Surrogate-model predictions for known or invented materials (not simulated directly)

Formula	Space group	System	Method	Remark	(1+/0) level relative to the valence band maximum [eV]
RbK₂InAs₂	Pbcm	molybdenum-on-arsenic substitution (Mo_As)	ML-DFT-HSE06	further charges may be stable	0.50
Ca₈Sn₂Te₉	R-3m	antimony-on-tin substitution (Sb_Sn)	ML-DFT-HSE06	further charges may be stable	0.42